Estimated by a model fitted to DFT

{"compound": "o-HfO2", "space_group": "Pca21", "system": "complex of a Se_O substitution and a Sn atom occupying a Hf site", "method": "surrogate HSE06", "remark": "shallow levels aren't counted", "transition level above valence band (+2/0) [eV]": 1.69}